compound  symmetry  theory  result
BaSrGeO4  Pnma  ML-DFT (r2SCAN)  hole eff. mass 3.4 m_0
Si3NC3As  R3m  ML-HSE06 with spin-orbit coupling where it matters, averaged at 300 K, over all directions  avg. mh* at the HSE06 level 0.60 m_0
Ca3GaTi2Si3O14F  P-1  ML-DFT (r2SCAN)  hole eff. mass 5.7 m_0
Rb3Tl3CaCl8  R-3m  ML-r²SCAN+rVV10  hole eff. mass 3.2 m_0